Estimates for ideal, clean interfaces

Formula; Theory; Remark; Result
ThO2 (111)/As2SO6 (001) junction; ML-r2SCAN+rVV10; -; interface separation energy 0.54 J/m^2
Ni3Se2 (01-12)/rhombohedral BaTiO3 (11-20) junction; ML-r2SCAN+rVV10; this method failed a lab check: work of separation; interface separation energy 0.79 J/m^2
Pd2B (110)/LaBi (100) junction; ML-r2SCAN+rVV10; -; interface separation energy 1.65 J/m^2
Pt (001) in contact with molybdenum disilicide-type WSi2 (001); ML-r2SCAN+rVV10; this method has passed no lab check, and failed one on pairs that react; work of interfacial separation per unit area 5.25 J/m^2
Cu(111) on CaO(110) (rock salt structure); ML-r2SCAN+rVV10; this method failed a lab check: a work of adhesion's change between two substrates; work of interfacial separation per unit area 1.42 J/m^2
Ti2C (100)/Al (110) junction; ML-r2SCAN+rVV10; -; interface separation energy 2.68 J/m^2
Mo5Ge3 (101)/ZrIr3 (111) junction; ML-r2SCAN+rVV10; -; interface separation energy 4.37 J/m^2
CaAg (010)/ScPd3 (110) junction; ML-r2SCAN+rVV10; -; interface separation energy 2.89 J/m^2